# Estimates from a network trained on simulations

We ran ML-r2SCAN on YZr5Nb2In2Ag4 in I4/mcm and found that its modulus of rigidity is 39.0 GPa.

We ran ML-r2SCAN+rVV10 on a (110)-oriented surface of hafnium vanadium boride (Hf4VB) in P-4 and found that its vacuum work function is 3.60 eV.

When aluminum replacing tin in Mg2SnGeN4 in Pmn21 is calculated with ML-HSE06 (remark: further charges may be stable), the E(0/-) - E_VBM is 0.70 eV.

When the Sc-Au-Ga compound Sc3AuGa2 in P4/mmm is calculated with ML-r2SCAN, the plasma energy ħω_p is 3.55 eV.

When two-layer Sb2Se3 is calculated with ML-r2SCAN+rVV10 (remark: this method failed a lab check), the work of separation W_sep is 0.302 J m⁻².

When the Ni-Au compound Ni2Au11 in I-43m is calculated with ML-PBEsol, the bulk modulus is 172 GPa.

We ran ML-HSE06 on the K-Ba-Na-Ce compound KBa3Na3Ce3 in P21/m and found that its estimated energy band gap is 0.00 eV.

When RbAsClF3 in Pbca is calculated with ML-G0W0 with spin-orbit coupling, the estimated energy band gap is 8.03 eV.

We ran ML-r2SCAN on manganese iron germanide (MnFeGe2) in Cmmm and found that its modulus of rigidity is 68 GPa.

We ran ML-r2SCAN on GeAlGaOx glass (Ge:Al:Ga = 74:15:11) (remark: a learned potential made the glass) and found that its static dielectric constant is 6.73.

We ran ML-r2SCAN+rVV10 on Si-B-O-N glass (cation ratio Si:B = 73:27, N/(N+O) = 0.68) (remark: a learned potential made the glass) and found that its ρ is 2.67 g/cm³.

When the amorphous SiO2/HfO2 interface modified by an oxide layer of 75 at.% Sr and 25 at.% In on a cation basis is calculated with ML-r2SCAN (remark: a learned potential made the glass; this method failed a lab check; the HfO2 is largely crystalline), the V_t shift is -0.985 V.